Task: estimate the ML-DFT-r2SCAN result for Ga₂Pt₂YCa (No. 164).
Answer: bare plasma frequency ωpl 5.36 eV

Task: estimate the ML-DFT-r2SCAN result for Ru₂Zr₉Hf₉C₁₄ (No. 99).
Answer: estimated band-gap energy 0.00 eV

Q: What does ML-r²SCAN+U give for YRbO₂ (No. 12)?
A: The K0 is 82 GPa.

Task: estimate the ML-r²SCAN+rVV10 result for the SiO₂ (101) (α-cristobalite structure)–CuPd (110) interface (remark: this method failed a lab check).
Answer: separation work 0.37 J/m2

Q: What does ML-DFT-r2SCAN give for Sc3Au on amorphous HfO2 with 7 O/nm² between them (remark: a learned potential made the glass; this method failed a lab check)?
A: The EWF is 3.37 eV.

Task: estimate the ML-DFT-r2SCAN result for Cu₃Pd₁₂Co (No. 123).
Answer: ΔEf -0.04 eV per atom

Task: estimate the ML-RPBE result for a Cs₂SiTe₃(110) slab (No. 12).
Answer: CO adsorption energy (RPBE) 0.00 eV

Task: estimate the ML-DFT-r2SCAN result for Ag₃Fe₂ZnCs₃F₁₂ (No. 10).
Answer: ΔEf -2.27 eV per atom

Q: What does ML-r²SCAN+rVV10 with HSE06 band edges give for the orthorhombic Cs₂S₃ (010)/cubic Ge (100) heterojunction?
A: The Ev(film) - Ev(substrate) is -1.57 eV.

Task: estimate the ML-r²SCAN on a learned potential's paths result for La vacancy migration in La₂Hf₂O₇ (lanthanum hafnium oxide) (No. 227) (ion charge: 3, path: the easiest).
Answer: migration barrier 2.90 eV

Q: What does ML-DFT-r2SCAN give for a PdGa₅/GaAs (001) stack?
A: The specific interfacial energy is 0.57 J/m2.

Task: estimate the ML-HSE06 + SOC result for the In₀.₂₅Ga₀.₇₅As₀.₀₆₂₅Sb₀.₉₃₇₅/InAlP (62.5% In) interface, strained to InP (110) (remark: this method failed a lab check).
Answer: Ec(second layer) - Ec(first layer) 0.11 eV

Task: estimate the ML model of the study of adsorption in HSE06 (starting from r²SCAN+rVV10's structures) result for a GaCo₂Y₂(110) slab (No. 15).
Answer: HSE06 adsorption energy of HCOO -3.56 eV

Q: What does ML-DFT-r2SCAN give for NbNpO₅ (No. 15)?
A: The effective mass of electrons is 2.45 mₑ.

Task: estimate the ML-r²SCAN+rVV10 result for a Bi₃NbO₇(11̄1) slab (No. 2).
Answer: ionisation energy 5.51 eV

Q: What does ML-r²SCAN on a learned potential's paths give for Pt vacancy migration in Pt₃Ru (No. 221) (path: the easiest)?
A: The migration barrier is 1.40 eV.

Q: What does ML-DFT-r2SCAN give for GaHf₂N (No. 160)?
A: The ΔEf is -1.21 eV per atom.

Task: estimate the ML-DFT-r2SCAN result for a neutral Fe vacancy in HfFeSi (Pnma) (Fe-rich).
Answer: formation enthalpy 1.95 eV

Task: estimate the ML-DFT-r2SCAN result for amorphous Ta53Si22Al16Y9 oxynitride with 17% N (remark: a learned potential made the glass).
Answer: estimated Eg (with band tails) 2.98 eV

Task: estimate the ML-DFT-HSE06 result for CoCr₃As₄ (No. 6).
Answer: estimated band-gap energy 0.00 eV

Q: What does ML-r²SCAN+rVV10 with HSE06 band edges give for the cubic Mg₂GeO₄ (110)/cubic BP (111)B heterojunction?
A: The Ev(film) - Ev(substrate) is -3.29 eV.

Task: estimate the ML-r²SCAN+rVV10 result for LiSb₄Se₇ (No. 164).
Answer: ΔEf -0.39 eV per atom

Task: estimate the ML-DFT-r2SCAN result for Zn₄MoTi₅ (No. 123).
Answer: shear modulus 52 GPa

Q: What does ML-RPBE give for an In₂GaCo₃(0001) slab (No. 191)?
A: The RPBE ΔE_ads(*H) is -0.62 eV.